Predictions of a model fitted to DFT (not calculations)

| Formula | Method | Remark | n-type SBH [eV] |
|---|---|---|---|
| monolayer HfS2 on Hf(0001) | ML-r2SCAN+rVV10 with HSE06 band edges | this method failed a lab check | 0.4 |
| 1L-WS2/Ni(111) interface | ML-r2SCAN+rVV10 with HSE06 band edges | this method failed a lab check | 0.8 |
| monolayer PbI2 on Ag(110) | ML-r2SCAN+rVV10 with HSE06 band edges | this method failed a lab check | -0.3 |
| monolayer WSi2N4 on Ru(10-10) | ML-r2SCAN+rVV10 with HSE06 band edges | this method failed a lab check | 0.6 |
| 1L-GaTe/Os(10-10) interface | ML-r2SCAN+rVV10 with HSE06 band edges | this method failed a lab check | 0.9 |
| 1L-SnSe2/Pt3Sn(111) interface | ML-r2SCAN+rVV10 with HSE06 band edges | this method failed a lab check | 0.0 |
| 1L-GaSe/Ta2Se interface | ML-r2SCAN+rVV10 with HSE06 band edges | this method failed a lab check | 0.5 |
| 1L-PtSe2/In(001) interface | ML-r2SCAN+rVV10 with HSE06 band edges | this method failed a lab check | 0.7 |
| 1L-PtSe2/Y(10-10) interface | ML-r2SCAN+rVV10 with HSE06 band edges | this method failed a lab check | 1.5 |
| monolayer SnSe on Ta2Se | ML-r2SCAN+rVV10 with HSE06 band edges | this method failed a lab check | 0.6 |
| 1L-PdSe2/In(001) interface | ML-r2SCAN+rVV10 with HSE06 band edges | this method failed a lab check | 0.7 |
| 1L-WSSe (Se side down)/Ti3C2Cl2 interface | ML-r2SCAN+rVV10 with HSE06 band edges | this method failed a lab check | 1.3 |